crystal	symmetry	functional	ε_ion
RaNa6Sr6Sn5	P63/mmc	ML-r²SCAN	10.4
Li2Si3O7	Pbcm, orthorhombic	ML-r²SCAN	2.56
PdPb3C4I8	P1, triclinic	ML-r²SCAN and r²SCAN+rVV10	10.3
ZnCs3O6	Cmmm, orthorhombic	ML-r²SCAN	5.0
Ba2TiSe5	P21/c, monoclinic	ML-r²SCAN and r²SCAN+rVV10	6.6
AmGdO3	Pnma, orthorhombic	ML-PBEsol+U	22.3
Sr2YPaAs4	P2/m, monoclinic	ML-r²SCAN and r²SCAN+rVV10	12.3
BaC2Se2N2	R3c, rhombohedral	ML-r²SCAN	2.78
W11VO24	Pmm2	ML-r²SCAN+U and HSE06	6.4
Na4Ca5MnSe2S6	P-42m	ML-r²SCAN	6.5
SrReO3	Pnma	ML-r²SCAN and HSE06	12.2
Bi12ZnO20	I222	ML-r²SCAN+U and HSE06	41.6
Zn3Cd2S3O2	R-3m, rhombohedral	ML-r²SCAN+U and HSE06	7.0
Zn2HfO4	Imma, orthorhombic	ML-r²SCAN	15.1
AcBr3	P63/m, hexagonal	ML-r²SCAN and r²SCAN+rVV10	4.45
ordered Hg0.25Zn0.75Se	I-42m, tetragonal	ML-r²SCAN	4.6
Sc3O3(SbO4)	I212121, orthorhombic	ML-r²SCAN	18.1
YCoF6	C2, monoclinic	ML-r²SCAN+U and HSE06	5.2
Ac2Pt2O7	Fd-3m, cubic	ML-PBEsol+U	8.5
NaIn5Te4Se4	P1	ML-r²SCAN and r²SCAN+rVV10	3.70
Nd2O2Se	P-3m1, trigonal	ML-r²SCAN	8.6
Na2Nb4Cu5NiO16	Cm, monoclinic	ML-r²SCAN+U and HSE06	34.2
FrPuGaF9	R-3	ML-r²SCAN and HSE06	4.08
P2O3	P21/c	ML-r²SCAN and r²SCAN+rVV10	1.84